Properties predicted by machine learning for real and hypothetical materials (not calculations):

compound; space group; system; method; remark; result
Cs₄LiSn₈TeI₂Br₁₇; #1; -; ML-HSEsol; -; formation energy per atom -1.06 eV per atom
Sr₁₃Ni₂; #2; -; ML-r2SCAN; -; formation energy per atom 0.03 eV per atom
Ba4Al3Si; Pmm2; -; ML-r2SCAN; -; K0 24.4 GPa
PtNiSb; #62; (001) surface; ML-RPBE; -; RPBE-calculated hydrogen adsorption energy ΔE_H* -0.22 eV
F-43m CdSe(110) grown on Fm-3m RbH(110), fit 3; -; -; ML-r2SCAN+rVV10; this method failed a lab check; work of separation per unit area 0.97 J m⁻²
Hg₂CdZnS₄; #121; Al substituting for Zn (Al_Zn), in the growth that favours it most; ML-r2SCAN with HSE06 band edges; further charges may be stable; ΔHf (EF = E_VBM + Eg/2) -0.51 eV
Fm-3m ZrB12(110) on P-4m2 Ga2AsP(112) [zincblende (110)]; -; -; ML-r2SCAN+rVV10 with HSE06 band edges; this method failed a lab check; Schottky barrier height for electrons 0.93 eV
fluorite-type PbF₂(110) covered by Pt₃Sn(111); -; -; ML-r2SCAN+rVV10 with HSE06 band edges; -; Schottky barrier height for electrons 2.92 eV